Neural-network predictions for real and hypothetical materials (not first-principles results).

MgInPSe (space group R3m), Se on P's site
functional: ML-HSE06
remark: further charges may be stable
donor level (1+/0) above E<sub>v</sub>: 2.01 eV

CsTcO4 (space group Pbcn), Ti on Tc's site
functional: ML-r2SCAN with HSE06 band edges
remark: further charges may be stable
donor level (1+/0) above E<sub>v</sub>: 2.20 eV

MgS (space group R3m), Al on Mg's site
functional: ML-HSE06
remark: further charges may be stable
donor level (1+/0) above E<sub>v</sub>: 4.33 eV

BaTiO3 (space group R3m), Nd on Ba's site
functional: ML-HSE06
remark: further charges may be stable; 4f levels left out
donor level (1+/0) above E<sub>v</sub>: 3.60 eV

Na3LuF6 (space group R3), Na vacancy
functional: ML-DD-RSH-CAM
remark: further charges may be stable
donor level (1+/0) above E<sub>v</sub>: 2.33 eV

In<sub>3</sub>BiS<sub>4</sub> (space group Cc), H in an interstitial position
functional: ML-HSE06
remark: further charges may be stable
donor level (1+/0) above E<sub>v</sub>: 1.19 eV

CaV2O6 (space group C2/m), Nd on Ca's site
functional: ML-HSE06
remark: further charges may be stable; 4f levels left out
donor level (1+/0) above E<sub>v</sub>: 3.45 eV

Mo2SeS3 (space group P3m1), Re on Mo's site
functional: ML-HSE06
remark: further charges may be stable
donor level (1+/0) above E<sub>v</sub>: 0.99 eV

InZn<sub>3</sub>AgS<sub>5</sub> (space group P1), Al substituting for Zn
functional: ML-HSE06
remark: further charges may be stable
donor level (1+/0) above E<sub>v</sub>: 2.40 eV

BaSr2Sn3O9 (space group P1), Y on Sr's site
functional: ML-r2SCAN+rVV10 with HSE06 band edges
remark: further charges may be stable
donor level (1+/0) above E<sub>v</sub>: 3.08 eV

silicon (space group Fd-3m), substitutional Nb
functional: ML-r2SCAN with HSE06 band edges
remark: further charges may be stable
donor level (1+/0) above E<sub>v</sub>: 0.37 eV

CuLiO (space group I4/mmm), Mg substituting for Cu
functional: ML-r2SCAN with HSE06 band edges
remark: further charges may be stable
donor level (1+/0) above E<sub>v</sub>: 1.85 eV

plutonium dioxide (space group Pnnm), H in an interstitial position
functional: ML-r2SCAN with HSE06 band edges
remark: further charges may be stable
donor level (1+/0) above E<sub>v</sub>: 2.25 eV

In<sub>2</sub>Al<sub>4</sub>Sb<sub>3</sub>As<sub>3</sub> (space group Cc), native Sb interstitial
functional: ML-HSE06
remark: further charges may be stable
donor level (1+/0) above E<sub>v</sub>: 0.60 eV

Al<sub>2</sub>CaGeO<sub>6</sub> (space group C2/c), native O interstitial
functional: ML-HSE06
remark: further charges may be stable
donor level (1+/0) above E<sub>v</sub>: 1.06 eV

scandia (space group Ia-3), vanadium substituting for Sc
functional: ML-r2SCAN with HSE06 band edges
remark: further charges may be stable
donor level (1+/0) above E<sub>v</sub>: 2.83 eV